A fitted model's guesses:

compound & symmetry & method & result \\
\hline
AlBaNdO$_{4}$ & P2$_{1}$2$_{1}$2$_{1}$ & ML-r2SCAN & ion-clamped dielectric constant 3.9 \\
copper selenite (CuSeO$_{3}$) & P-1 & ML-HSE06 & ion-clamped dielectric constant 3.6 \\
Cu$_{2}$MgS$_{3}$SiTe & P-1 & ML-HSE06 & ion-clamped dielectric constant 6.1 \\
CrB31N32 & Imm2 & ML-r2SCAN & r2SCAN-calculated ε$_{inf}$ 4.2 \\
lithium beryllium silicate (Li$_{2}$BeSiO$_{4}$) & P2$_{1}$/c & ML-r2SCAN & ion-clamped dielectric constant 2.6 \\
Li2YAsO & P-1 & ML-r2SCAN & ion-clamped dielectric constant 7.1 \\
CoGe$_{3}$OSbSe$_{3}$ & Pbca & ML-HSE06 & ion-clamped dielectric constant 12 \\
CaN$_{2}$Zr & P2$_{1}$2$_{1}$2$_{1}$ & ML-r2SCAN & r2SCAN-calculated ε$_{inf}$ 7.3 \\
Ba$_{6}$Fe$_{4}$Gd$_{2}$O$_{15}$ & P2/c & ML-r²SCAN+U and HSE06 & ion-clamped dielectric constant 3.9 \\
BaMgSe$_{2}$ & R3m & ML-HSE06 & ion-clamped dielectric constant 4.8 \\
BeKMg$_{2}$S$_{12}$ & Fdd2 & ML-HSE06 & ion-clamped dielectric constant 4.0 \\
MgNi$_{2}$O$_{4}$ & I4$_{1}$/a & ML-PBEsol+U & ion-clamped dielectric constant 8 \\